The following values are all machine-learning estimates of the named functional's results, rather than calculations or measurements. Some random noise has been added.

Applied to the lithium-vacancy pair (Li$_{i}$–V$_{P}$) in zinc-blende GaP (F$\bar{4}$3m), ML-estimated HSE06 gives the complex binding energy for neutral pair from neutral constituents (energy released on pairing) as about 1.6 eV.
In the ML-estimated r2SCAN description of bismuth on the Si sublattice in the interfacial region of HfN/Si (110) (remark: an idealized interface), the minimum segregation energy (interface minus semiconductor interior, at the most favourable site) is -2.18 eV.
Going by ML-estimated r2SCAN, the relaxed interfacial work of separation for Mg (0001) on LaB6 (111) with 10.1 atoms/nm² of carbon between them (remark: not checked against measurements) should be 1.4 J/m^2.
Applied to the Li-Re pair (Li_i–Re_In) in ZB indium phosphide, ML-estimated HSE06 gives the association energy (energy cost of separating the pair) for neutral pair from neutral constituents as 0.80 eV.
Using ML-estimated r2SCAN, we find that the segregation energy (minimum dopant energy over interface sites minus its energy within the semiconductor) for an interface between ScRu and Ge (001) containing substitutional gallium on the Ge site (remark: an idealized interface) is about -1.1 eV.
Within the ML-estimated HSE06 approximation, the pair binding energy for neutral pair from neutral constituents (positive means attraction) for the S_N–Ba_B pair in c-BN takes the value about 2.0 eV.
The ML-estimated r2SCAN data give the segregation energy for a single tantalum interstitial at an interface site in the ScB2/Ge (001) stack (remark: an idealized interface) as about -2.3 eV.
The ML-estimated HSE06 number for the total complex binding energy (summed formation energies of the neutral constituents minus that of the neutral cluster) of a dopant-vacancy complex of composition As3GeV in diamond cubic Si (Fd3̄m) is about 5.6 eV.
For the segregation energy per atom (most stable interface position minus a position inside the semiconductor) for bismuth at a site normally held by Ge at the junction of Gd3Si5 and Ge (111) (remark: an idealized interface), the ML-estimated r2SCAN value is -1.4 eV.
